orthorhombic ordered Ge0.3Sn0.7Ba2 (Cmmm) / ML-DD-r²SCANH with spin-orbit coupling / difference between the lowest direct and fundamental band gaps (E_dir − E_g) in DD-r2SCANH 0.043 eV
hexagonal Cs5RbNiTe2 (P63/m) / ML-DD-r²SCANH with spin-orbit coupling / difference between the lowest direct and fundamental band gaps (E_dir − E_g) in DD-r2SCANH 0.053 eV
orthorhombic Hf2SnO6 (Pbcn) / ML-DD-r²SCANH with spin-orbit coupling / difference between the lowest direct and fundamental band gaps (E_dir − E_g) in DD-r2SCANH 0.030 eV
monoclinic Li2PaS3 (C2/m) / ML-DD-r²SCANH with spin-orbit coupling / difference between the lowest direct and fundamental band gaps (E_dir − E_g) in DD-r2SCANH 0.042 eV
Y2V2O7 (Fd-3m) / ML-DD-r²SCANH with spin-orbit coupling / difference between the lowest direct and fundamental band gaps (E_dir − E_g) in DD-r2SCANH 0.099 eV
rhombohedral ErScSeS2 (R3m) / ML-DD-r²SCANH with spin-orbit coupling (remark: 4f levels left out) / difference between the lowest direct and fundamental band gaps (E_dir − E_g) in DD-r2SCANH 0.763 eV
orthorhombic Zn2NCl (Pnma) / ML-DD-r²SCANH with spin-orbit coupling / difference between the lowest direct and fundamental band gaps (E_dir − E_g) in DD-r2SCANH 0.004 eV
Na7SrTa7SnO24 (Cc) / ML-DD-r²SCANH with spin-orbit coupling / difference between the lowest direct and fundamental band gaps (E_dir − E_g) in DD-r2SCANH 0.020 eV
monoclinic C6H14ClNO (P21) / ML-DD-r²SCANH / difference between the lowest direct and fundamental band gaps (E_dir − E_g) in DD-r2SCANH 0.035 eV
Li2CdCl4 (Fd-3m) / ML-DD-r²SCANH with spin-orbit coupling / difference between the lowest direct and fundamental band gaps (E_dir − E_g) in DD-r2SCANH 0.001 eV
W3MoSe8 (P-6m2) / ML-DD-r²SCANH with spin-orbit coupling / difference between the lowest direct and fundamental band gaps (E_dir − E_g) in DD-r2SCANH 0.146 eV
monoclinic Na2CuF4 (P21/c) / ML-DD-r²SCANH with spin-orbit coupling / difference between the lowest direct and fundamental band gaps (E_dir − E_g) in DD-r2SCANH 0.024 eV
Rb5InSe4 (Pmmn) / ML-DD-r²SCANH with spin-orbit coupling / difference between the lowest direct and fundamental band gaps (E_dir − E_g) in DD-r2SCANH 0.000 eV
orthorhombic ZrHg4GeO8 (Pmna) / ML-DD-r²SCANH with spin-orbit coupling / difference between the lowest direct and fundamental band gaps (E_dir − E_g) in DD-r2SCANH 0.037 eV
Sr3LiZn3Sb3H4 (P2/c) / ML-DD-r²SCANH with spin-orbit coupling / difference between the lowest direct and fundamental band gaps (E_dir − E_g) in DD-r2SCANH 0.109 eV
orthorhombic ordered Al0.5In0.5As0.125P0.875 (Pmc21) / ML-DD-r²SCANH with spin-orbit coupling / difference between the lowest direct and fundamental band gaps (E_dir − E_g) in DD-r2SCANH 0.010 eV
Li2ZnCl4 (Fd-3m) / ML-DD-r²SCANH with spin-orbit coupling / difference between the lowest direct and fundamental band gaps (E_dir − E_g) in DD-r2SCANH 0.000 eV
orthorhombic GaInSe3 (Pnma) / ML-DD-r²SCANH with spin-orbit coupling / difference between the lowest direct and fundamental band gaps (E_dir − E_g) in DD-r2SCANH 0.017 eV
Zn2NBr (Pnma) / ML-DD-r²SCANH with spin-orbit coupling / difference between the lowest direct and fundamental band gaps (E_dir − E_g) in DD-r2SCANH 0.001 eV
orthorhombic LiMg2GaSe4 (Imm2) / ML-DD-r²SCANH with spin-orbit coupling / difference between the lowest direct and fundamental band gaps (E_dir − E_g) in DD-r2SCANH 0.004 eV
monoclinic PoSO4 (Cc) / ML-DD-r²SCANH with spin-orbit coupling / difference between the lowest direct and fundamental band gaps (E_dir − E_g) in DD-r2SCANH 0.193 eV
Th4B4O7N4H2 (C2) / ML-DD-r²SCANH / difference between the lowest direct and fundamental band gaps (E_dir − E_g) in DD-r2SCANH 0.166 eV
tetragonal CdGa2SiSb4 (I-4) / ML-DD-r²SCANH with spin-orbit coupling / difference between the lowest direct and fundamental band gaps (E_dir − E_g) in DD-r2SCANH 0.006 eV
Ac2O3 (P-3m1) / ML-DD-r²SCANH with spin-orbit coupling / difference between the lowest direct and fundamental band gaps (E_dir − E_g) in DD-r2SCANH 0.202 eV
hexagonal BaHgSe (P63/mmc) / ML-DD-r²SCANH with spin-orbit coupling / difference between the lowest direct and fundamental band gaps (E_dir − E_g) in DD-r2SCANH 0.012 eV
rhombohedral Ba3Sc2Al8Te8S10 (R-3m) / ML-DD-r²SCANH with spin-orbit coupling / difference between the lowest direct and fundamental band gaps (E_dir − E_g) in DD-r2SCANH 0.023 eV
triclinic LaAlMoO6 (P-1) / ML-DD-r²SCANH with spin-orbit coupling / difference between the lowest direct and fundamental band gaps (E_dir − E_g) in DD-r2SCANH 0.047 eV
tetragonal ordered Ba4Al0.5In0.5Bi2P2 (I-42d) / ML-DD-r²SCANH with spin-orbit coupling / difference between the lowest direct and fundamental band gaps (E_dir − E_g) in DD-r2SCANH 0.039 eV
trigonal Ba2In4Cu2Se6S3 (P3) / ML-DD-r²SCANH with spin-orbit coupling / difference between the lowest direct and fundamental band gaps (E_dir − E_g) in DD-r2SCANH 0.000 eV
rhombohedral BaY2SiO3Sb2 (R3) / ML-DD-r²SCANH with spin-orbit coupling / difference between the lowest direct and fundamental band gaps (E_dir − E_g) in DD-r2SCANH 0.331 eV
monoclinic ordered Na0.5Li0.5PbBr1.5Cl1.5 (Cm) / ML-DD-r²SCANH with spin-orbit coupling / difference between the lowest direct and fundamental band gaps (E_dir − E_g) in DD-r2SCANH 0.052 eV
cubic Bi3Al5O12 (Ia-3d) / ML-DD-r²SCANH / difference between the lowest direct and fundamental band gaps (E_dir − E_g) in DD-r2SCANH 0.028 eV